Crystal & Space group & Functional & Remark & Result \\
\hline
Si$_{0.9}$Mg$_{0.05}$Sr$_{0.05}$O$_{1.527}$N$_{0.249}$ glass & - & ML-DFT-HSE06 & a learned potential made the glass & estimated E$_g$ (with band tails) 4.84 eV \\
Y3As5O12 & P42/mmc & ML-r²SCAN+D4 & without LO-TO splitting & highest Γ-point phonon frequency 826 1/cm \\